# A fitted model's guesses for materials that may not exist (not simulated directly)

ML-HSE06+SOC run on AlxGa1−xAs (x = 0.75)–Al0.125Ga0.875As0.8125Sb0.1875 heterointerface, pseudomorphic on InP(001) (remark: this method failed a lab check) finished: hole barrier from Al0.75Ga0.25As into Al0.125Ga0.875As0.8125Sb0.1875 = -0.48 eV
ML-hybrid DFT (HSE06) run on amorphous SiLaAlOx (Si:La:Al = 57:27:16) (remark: a learned potential made the glass) finished: estimated gap with tail states = 5.74 eV
ML-r2SCAN+rVV10 with HSE06 band edges run on Ta(110) contact to Bi2Te3 monolayer (remark: this method failed a lab check) finished: n-type SBH = -0.55 eV
an ML model of a dielectric-dependent hybrid+SOC run on KTa0.75Nb0.25O3/PbSnO3 on KTaO3(001) (remark: this method failed a lab check) finished: hole barrier from KTa0.75Nb0.25O3 into PbSnO3 = -0.55 eV
ML-r2SCAN+rVV10 run on SrH4P2O8 in P-1, (010) surface finished: E_vac − E_VBM = 7.65 eV
ML-DFT (r2SCAN) run on KMo3N4(0001) slab in P-3m1 finished: electron work function = 2.33 eV
an ML model of the study of adsorption in HSE06+D4 (starting from r2SCAN's structures) run on DyVSn4(130) slab in Cmmm finished: HSE06-D4 adsorption energy of COOH = -1.82 eV
ML-r2SCAN with hybrid band edges run on amorphous Be0.8Al0.2O1.1 on SiGe (remark: a learned potential made the glass; this method failed a lab check) finished: conduction-edge offset (Be0.8Al0.2O1.1 minus SiGe) = 3.06 eV
ML-hybrid DFT (HSE06) run on ZnMo2O7 in R-3 finished: electronic part of the relative permittivity (εel) = 3.11
ML-DFT (r2SCAN) run on amorphous SiLaYAlOx (Si:La:Y:Al = 40:28:21:11) (remark: a learned potential made the glass) finished: E_form = -3.39 eV atom⁻¹
ML-r2SCAN+rVV10 run on cubic AlAs(110) with a C49 ZrSi2(021) overlayer (remark: this method failed a lab check) finished: ideal work of separation (W_sep) = 1.19 J m⁻²
ML-GW (G₀W₀@r2SCAN) run on Sr2ZnF6 in Cmce finished: estimated energy gap = 9.51 eV
ML-r2SCAN+rVV10 run on GaV2(021) slab in Cmcm finished: specific surface energy = 2.40 J m⁻²
ML-r2SCAN with hybrid band edges run on film of a-Al0.9B0.1O1.5 on MoTe2 monolayer (remark: a learned potential made the glass; this method failed a lab check) finished: conduction-edge offset (Al0.9B0.1O1.5 minus MoTe2) = 1.62 eV
ML-DFT (r2SCAN) run on CeMgNi4PoF12 in P-1 (remark: without LO-TO splitting) finished: maximum zone-center phonon frequency (no LO-TO splitting) = 477 1/cm
ML-DFT (r2SCAN) run on Pt5Rh6 in Immm finished: estimated energy gap = 0.00 eV
ML-DFT (r2SCAN) run on Ba8Sn6Pb3O20 in C2 finished: hole effective mass = 0.78 m₀
ML-r2SCAN+rVV10 run on Sr2CdWO6 in P21/c finished: G = 57 GPa
ML-DFT (r2SCAN) run on amorphous Al58Si42 oxynitride with 17% N (remark: a learned potential made the glass) finished: static dielectric constant = 7.24
ML-r2SCAN+rVV10 run on GeS2 in P63/mmc finished: hole effective mass = 1.00 m₀
an ML model of the study of adsorption in HSE06 (starting from r2SCAN's structures) run on YZr5 in Cm, (10-1) surface finished: HSE06 adsorption energy of CO = -3.68 eV
ML-DFT (r2SCAN) run on Sr3Sb6Si4O26(11-20) slab in P-62m finished: E_vac − E_VBM = 6.69 eV
ML-DFT (r2SCAN) run on GaPTeSe3 in P1 finished: ion-clamped dielectric constant (r²SCAN) = 7.54
ML-r2SCAN+rVV10 run on K2TeSe(100) slab in Pnma finished: specific surface energy = 0.31 J m⁻²